{"formula": "film of tetragonal molybdenum dioxide (100) on tetragonal iron(II) fluoride (110)", "xc": "ML-r2SCAN+rVV10", "remark": "this method failed a lab check", "work of separation (WoS) [J m-2]": 1.8}